We used a machine-learned model to estimate what the named method would give for every value below; these are not calculations or measurements. Some random noise has been added.

In the ML-estimated r2SCAN+rVV10 description of the Tl(0001)/TaN-ended ε-Fe2N-type Ta2N(11-21) boundary decorated with 12.7 atoms of H per square nanometre (remark: this method has passed no lab check, and failed one on pairs that react), the relaxed separation work (lower of the values for leaving the impurity on the film or on the substrate) is 0.7 J/m².
Turning to Pt(111) bonded to delafossite-type PtCoO2(01-12) with H impurities at 7.7e14 cm⁻² in between (remark: this method has passed no lab check, and failed one on pairs that react), the ML-estimated r2SCAN+rVV10 relaxed film-substrate work of separation amounts to 1.48 J/m².
The table lists the ML-estimated r2SCAN+rVV10 work of adhesion (energy per area to part the interface into relaxed surfaces, leaving the impurity where the energy is lower) for Cd(0001) on rhenium diboride-type ReB2(10-10) with 2.8 P atoms per square nanometre where the two meet (remark: this method has passed no lab check, and failed one on pairs that react) as 1.73 J/m².
Turning to the In(101)/BaF2(111) (fluorite structure) junction incorporating 6.1 H atoms per square nanometre (remark: not checked against measurements), the ML-estimated r2SCAN relaxed interfacial work of separation amounts to about 0.2 J/m2.
According to ML-estimated r2SCAN, the work of adhesion (energy per area to part the interface into relaxed surfaces, leaving the impurity where the energy is lower) for the interface between Bi(0001) and fluorite-type CoSi2(111) containing 4.1 atoms/nm² of C (remark: not checked against measurements) equals 0.4 J/m².
The ML-estimated r2SCAN result for the interfacial work of separation of an overlayer of Bi(0001) on Ti-ended TiB2(0001) (aluminium diboride structure) with 9.5e14 B atoms per square centimetre at the buried interface (remark: not checked against measurements) is 1.38 J/m2.
[ML-estimated r2SCAN] The work of separation after relaxation for the K(110)/rock salt-type TaN(110) interface after the addition of Al at an areal density of 6.5 nm^-2 (remark: not checked against measurements) is 1.1 J/m².
The ML-estimated r2SCAN+rVV10 relaxed work of separation for an overlayer of Mo(110) on LaScO3(001) (orthorhombic perovskite structure) with N at a dose of 8.6e14 cm^-2 at the buried interface (remark: this method failed a lab check: a work of adhesion's change between two substrates) is 1.59 J/m².
With ML-estimated r2SCAN+rVV10, the relaxed film-substrate work of separation for the Pd(111)/sinoite-type Si2N2O(110) interface with 9.9e14 atoms/cm² of Mg (remark: this method failed its lab check) is 2.2 J/m2.
In the case of Ir(001) in contact with β-gallia-type Al2O3(100) across an interface containing B at 0.44 monolayer coverage (remark: not checked against measurements), the relaxed work of adhesion from ML-estimated r2SCAN is about 0.2 J/m2.
Checked the ML-estimated r2SCAN work of separation after relaxation for In(101)/VSi-ended A15-type V3Si(001) with H at an areal density of 9.2 nm^-2 between film and substrate (remark: not checked against measurements) and got 0.96 J/m².
System: W(110) bonded to S-ended 211 MAX-type Ti2SC(0001) with F at a coverage of 1 ML in between (remark: this method has passed no lab check, and failed one on pairs that react); functional: ML-estimated r2SCAN+rVV10; impurity-modified work of separation: about 0.53 J/m².
For Mg(0001) in contact with CrB-type YSi(010) across an interface containing 6.1e14 atoms/cm² of O (remark: this method has passed no lab check, and failed one on pairs that react), ML-estimated r2SCAN+rVV10 gives the relaxed interfacial work of separation as about 1.7 J/m2.
